Estimated by a model fitted to DFT

Pd2Ge(10-10)/BaMg2Sb2(0001) / ML-estimated r2SCAN+rVV10 (remark: this method failed a lab check: work of separation) / work of separation: 1.57 J/m²
NiGe(001)/PbTe(100) / ML-estimated r2SCAN+rVV10 (remark: this method failed a lab check: work of separation) / work of separation: 0.94 J/m²
P63/mmc Sm(0001) on Im-3m W(110) / ML-estimated r2SCAN+rVV10 / work of separation: 3.49 J/m²
AgYTe2(001)/AcOBr(001) / ML-estimated r2SCAN+rVV10 / work of separation: 0.18 J/m²
R-3m Ba3Nb2O8(01-12) on Pnnm FeAs2(001) / ML-estimated r2SCAN+rVV10 / work of separation: 0.85 J/m²
C2/m TaSb2(20-1) on Imm2 Cu2SnTe3(010) / ML-estimated r2SCAN+rVV10 / work of separation: 0.65 J/m²
Pt3Ge(112)/TbMg(110) / ML-estimated r2SCAN+rVV10 / work of separation: 3.99 J/m²
Ti3O(0001)/TeO3(0001) / ML-estimated r2SCAN+rVV10 (remark: this method failed a lab check: work of separation) / work of separation: 11.7 J/m²
Cu(110)/LaP(100) / ML-estimated r2SCAN+rVV10 (remark: this method failed a lab check: work of separation) / work of separation: 1.85 J/m²
Ta2Se(001)/Hf2S(10-12) / ML-estimated r2SCAN+rVV10 / work of separation: 1.94 J/m²
RuO2(100)/Ti2InN(10-10) / ML-estimated r2SCAN+rVV10 / work of separation: 2.72 J/m²
Pt(001) on BaSO4(100) (baryte structure) / ML-estimated r2SCAN+rVV10 (remark: this method failed a lab check: a work of adhesion's change between two substrates) / work of separation: 0.53 J/m²
WC(10-10)/MgGeAs2(110) / ML-estimated r2SCAN+rVV10 (remark: this method failed a lab check: work of separation) / work of separation: 1.64 J/m²
BaZnOS(010)/SrCaSi(101) / ML-estimated r2SCAN+rVV10 / work of separation: 0.65 J/m²
PtAl(111)/ScAl3C3(0001) / ML-estimated r2SCAN+rVV10 (remark: this method failed a lab check: work of separation) / work of separation: 3.27 J/m²
Pnma GdScO3(110) on P63mc BeO(0001)B / ML-estimated r2SCAN+rVV10 / work of separation: 2.22 J/m²
BaSiF6(11-20)/AlF3(0001) / ML-estimated r2SCAN+rVV10 / work of separation: 0.64 J/m²
Hf3Ge2(110)/YZn(100) / ML-estimated r2SCAN+rVV10 / work of separation: 3.34 J/m²
PdAs2(100)/NdN(100) / ML-estimated r2SCAN+rVV10 (remark: this method failed a lab check: work of separation) / work of separation: 1.4 J/m²
Nb(110) on CaTiO3(100) (orthorhombic perovskite structure) / ML-estimated r2SCAN+rVV10 (remark: this method failed a lab check: a work of adhesion's change between two substrates) / work of separation: 2.06 J/m²
Mo3Si(100)/InTaO4(11-1) / ML-estimated r2SCAN+rVV10 (remark: this method failed a lab check: work of separation) / work of separation: 1.91 J/m²
RuAl(100)/TiSe2(0001) / ML-estimated r2SCAN+rVV10 / work of separation: 2.53 J/m²
R-3m RbSmO2(10-14) on Ibam Ba2ZnBi2(110) / ML-estimated r2SCAN+rVV10 / work of separation: 0.56 J/m²
P63/mmc V2GaC(0001) on Pnma Ca2Ge(001) / ML-estimated r2SCAN+rVV10 (remark: this method failed a lab check: work of separation) / work of separation: 2.2 J/m²